* F6K2Te in #189, evaluated at temperature T = 300 K: ML-r2SCAN+U phonon thermal conductivity of the isotopically pure crystal 0.82 W/m·K
* AsK12O12P3 in #2, evaluated at temperature T = 300 K: ML-r²SCAN phonon thermal conductivity of the isotopically pure crystal 0.60 W/m·K
* S7Sb2Se28SiSr28 in #129, evaluated at temperature T = 300 K: ML-r2SCAN+rVV10 phonon thermal conductivity of the isotopically pure crystal 2.06 W/m·K
* Sb2Se2Te in #62: ML-r2SCAN+rVV10 κ_L (avg., isotopically pure, 300 K, r2SCAN-BTE) 0.94 W/m·K
* Ag2O13Ti6 in #5, evaluated at temperature T = 300 K: ML-r²SCAN phonon thermal conductivity of the isotopically pure crystal 1.71 W/m·K
* Ag2AlGaS3Se in #5: ML-r2SCAN+rVV10 κ_L (avg., isotopically pure, 300 K, r2SCAN-BTE) 0.64 W/m·K
* NaMn4LaSe6 in I41/amd, temperature: 300: ML-r²SCAN κ_L (avg., isotopically pure, 300 K, r2SCAN-BTE) 1.03 W/m·K
* Cs2RbTbSe3 in Pnma: ML-r2SCAN+rVV10 κ_L (avg., isotopically pure, 300 K, r2SCAN-BTE) 0.35 W/m·K